Machine-learning estimates, not calculations

| crystal | symmetry | case | functional | result |
|---|---|---|---|---|
| β-Ga₂O₃ | C2/m | Br_O-Re_Ga pair | ML-estimated HSE06 | pair binding energy (positive means attraction) for Br_O⁺ + Re_Ga⁰ -> (Br_O–Re_Ga)⁺ 0.1 eV |
| InGaZnO4 | P2/m | Ta on In's site next to interstitial Li, an ordered alloy | ML-predicted HSE06 | pair binding energy (positive means attraction) for neutral pair from neutral constituents -0.57 eV |
| anatase TiO₂ | - | Al_Ti-Cᵢ pair | ML-HSE06 | pair binding energy (positive means attraction) for Al_Ti⁻ + Cᵢ⁰ -> (Al_Ti–Cᵢ)⁻ 0.41 eV |
| Si-I | - | Clᵢ-Mnᵢ pair | ML-HSE06 | pair binding energy (positive means attraction) for Clᵢ⁺ + Mnᵢ⁺ -> (Clᵢ–Mnᵢ)²⁺ 0.53 eV |
| ZrSiO₄ | I4₁/amd | Sn_Si-Sr_Si pair | ML-predicted HSE06 | pair binding energy (positive means attraction) for Sn_Si⁰ + Sr_Si²⁻ -> (Sn_Si–Sr_Si)²⁻ 0.04 eV |
| tetragonal tin(II) oxide | - | complex of rhenium substituting for tin and phosphorus substituting for tin | surrogate HSE06 | pair binding energy (positive means attraction) for neutral pair from neutral constituents 0.9 eV |
| bixbyite In2O3 | Ia-3 | Be on In's site next to Ge on In's site | ML-estimated HSE06 | pair binding energy (positive means attraction) for Be_In⁻ + Ge_In⁺ -> (Be_In–Ge_In)⁰ 0.44 eV |
| rutile GeO2 | P42/mnm | Al on Ge's site next to K on Ge's site | surrogate HSE06 | pair binding energy (positive means attraction) for Al_Ge⁻ + K_Ge³⁻ -> (Al_Ge–K_Ge)⁴⁻ -1.01 eV |
| MgO | Fm3̄m | P_Mg-Se_O pair | ML-estimated HSE06 | pair binding energy (positive means attraction) for P_Mg⁻ + Se_O⁰ -> (P_Mg–Se_O)⁻ 1.44 eV |
| monoclinic ZrO₂ | P2₁/c | K_Zr-Beᵢ pair | ML-estimated HSE06 | pair binding energy (positive means attraction) for Fermi energy at mid-gap 1.82 eV |
| cubic Y2O3 | Ia-3 | P on O's site next to interstitial Na | ML-estimated HSE06 | pair binding energy (positive means attraction) for neutral pair from neutral constituents 3.25 eV |
| rutile SnO₂ | - | C_O-N_O pair | ML-HSE06 | pair binding energy (positive means attraction) for C_O³⁺ + N_O⁰ -> (C_O–N_O)³⁺ 3.64 eV |